{"compound": "Sc₃Zn₄Ge₄", "space_group": "Immm, orthorhombic", "method": "ML-r2SCAN+rVV10", "modulus of elasticity [GPa]": 123}
{"compound": "RbAsS₂", "space_group": "C2/c, monoclinic", "method": "ML-r2SCAN+rVV10", "modulus of elasticity [GPa]": 19.8}